Surrogate-model predictions for possibly hypothetical materials (not first-principles results):

Calculations on the amorphous Al2O3–Mn3In interface with ML-r2SCAN meta-GGA (remark: a learned potential made the glass; this method failed a lab check) yield an effective work function of 4.23 eV.

With ML-r2SCAN with HSE06 band edges, we obtain for the interface between Fe5Si3 and c-BN (110) (remark: this method failed a lab check) an electron barrier of 2.91 eV.

With ML-r2SCAN meta-GGA, we obtain for the (0001) surface of Y3Zr9Mn12Si2Ge12 (P3m1) a work function of 3.55 eV.

Calculations on the interface between Ta5B6 and GaSb (100) with ML-r2SCAN meta-GGA yield an interface energy of 1.68 J/m².

Calculations on a-Ge26Si8Te55S11 with ML-HSE06 hybrid DFT (remark: a learned potential made the glass) yield a predicted gap without tail states of 1.45 eV.

With an ML model of a dielectric-dependent hybrid + SOC, we obtain for the AgNbO3/KTaO3 interface, coherently strained to (001)-oriented SrHf0.5Sn0.5O3 (remark: this method failed a lab check) a hole barrier from the first layer into the second of 0.67 eV.

Calculations on tetragonal Na2Pd2CeSe4 (I4/mmm, no. 139) with ML-r2SCAN meta-GGA yield a formation energy of -1.13 eV per atom.

With ML-r2SCAN+rVV10, we obtain for Be (0001) on Si-terminated A15-structured Mo3Si (110) (remark: this method failed a lab check) a work of separation of 3.15 J/m².

With ML-DFT (PBEsol), we obtain for orthorhombic Nd3GaTe2 (Immm, no. 71) (remark: 4f levels left out) a predicted band gap of 0.00 eV.

With ML-r2SCAN+rVV10, we obtain for the (100) surface of monoclinic Y2O2(SO4) (C2/c, no. 15) a surface energy of 1.03 J/m².

With ML-r2SCAN meta-GGA, we obtain for orthorhombic Zr2NbCoSi6 (Pmma, no. 51) a bulk modulus of 155 GPa.

Calculations on the cubic Na2S (111)/rhombohedral RbErO2 (0001) heterojunction with ML-r2SCAN+rVV10 with HSE06 band edges (remark: 4f levels left out) yield a valence offset (film less substrate) of -1.46 eV.

With an ML model of a learned potential, we obtain for a-Ge31As5Se53S11 a density of 3.87 g/cm³.

With an ML model of a dielectric-dependent hybrid + SOC, we obtain for the La0.5Y0.5ScO3/KNbO3 interface, coherently strained to (001)-oriented NaNbO3 (remark: this method failed a lab check) a hole barrier from the first layer into the second of 0.13 eV.

Calculations on tetragonal Ti3PdZn4 (P4_2/mcm, no. 132) with ML-r2SCAN meta-GGA yield a bulk modulus of 126 GPa.

Calculations on a-Ga10As16P10Se64 with ML-r2SCAN meta-GGA (remark: a learned potential made the glass) yield a static dielectric constant of 11.6.

With ML-r2SCAN with hybrid band edges, we obtain for amorphous Be1O0.61N0.26 on GaN (remark: a learned potential made the glass; this method failed a lab check) an electron barrier of 2.68 eV.

With ML-r2SCAN meta-GGA, we obtain for Na3Sc3(BO3)4 (P63mc) a static dielectric constant of 9.5.

Calculations on the (101) surface of orthorhombic Cs3VS4 (Pnma, no. 62) (from the bulk band edges) with ML-r2SCAN+rVV10 yield an ionization potential of 4.73 eV.

Calculations on Im-3m Li(100) on P-421m CaO3(100) with ML-r2SCAN+rVV10 (remark: this method failed a lab check) yield a work of separation of 5.37 J/m².

With ML-r2SCAN meta-GGA, we obtain for tetragonal TlSb4F13 (I-4, no. 82) a predicted band gap of 5.13 eV.

Calculations on the (511) surface of orthorhombic Y4PSe3 (Cmmm, no. 65) with ML-DFT-LDA yield a surface energy of 0.80 J/m².

With ML-r2SCAN+rVV10, we obtain for a dilute Ga solute in hexagonal As (P6_3/mmc, no. 194) a heat of solution from its element of 0.12 eV.

With ML-r2SCAN+rVV10, we obtain for cubic Cd3BeTe4 (P-43m, no. 215) (remark: without LO-TO splitting) a highest zone-center phonon frequency of 395 cm⁻¹.